ML-r²SCAN gives MoGa2As4 (space group I-4) a B_0 of 76 GPa. ML-r2SCAN+rVV10 predicts that Li4V3Te2PO6 (space group P-1) has a B_0 of 36.2 GPa.